IrSn$_{3}$ [P4$_{2}$/mnm, no. 136], (100) slab / ML-RPBE / energy of sulfur adsorption with the revised Perdew–Burke–Ernzerhof (RPBE) functional -0.44 eV
Mg2Ga2Se5 [Cmc21] / ML-DFT-HSE06 / predicted band gap 1.90 eV
Sr-terminated SrHfO$_{3}$ (010)/V (110) interface / ML-r²SCAN+rVV10 with HSE06 band edges / barrier height Φ$_{Bn}$ 1.26 eV
Ama2 Sr2GeSe4(100) on Fm-3m TmN(100) / ML-r²SCAN+rVV10 with HSE06 band edges (remark: 4f levels left out) / valence band lineup (Sr$_{2}$GeSe$_{4}$ measured from TmN) -1.40 eV